Provenance: each value below was estimated by a machine-learned model emulating the named method, and none was calculated or measured. Some random noise has been added.

If ML-predicted r2SCAN is used for ZrGa on Si(110) with substitutional Zn on the Si site at the interface (remark: an idealized interface), the resulting interface segregation energy is about -2.2 eV.
Within the ML-predicted r2SCAN approximation, the work of separation for an interface holding 6.3 atoms of Al per square nanometre between Ag(001) and Ti-terminated Ti5Si3(0001) (remark: not checked against measurements) takes the value 2.16 J/m^2.
Applied to the Al-on-Ge substitution located at the Ge(100)/Cr boundary (remark: an idealized interface), ML-predicted r2SCAN gives the bulk-to-interface segregation energy as -0.12 eV.
The ML-predicted r²SCAN+rVV10 relaxed adhesion energy (work per area to split the interface, minimized over which surface keeps the impurity) for a layer of Mg(0001) on a substrate of baddeleyite-structured HfO2(-111) with N at 4.6 atoms per nm² sandwiched between them (remark: this method failed a lab check: a work of adhesion's change between two substrates) is 2.0 J/m^2.
